Machine-learning estimates, not calculations

At the ML-HSE06 level, Fe_Al + V_Al complex [-2] in θ-Al2O3 shows a migration energy of 2.68 eV.